Compound  Method  Remark  Ideal work of separation (W_sep) [J/m²]
W(110) coating on rutile-type RuO2(101)  ML-r2SCAN+rVV10  this method failed a lab check  4.40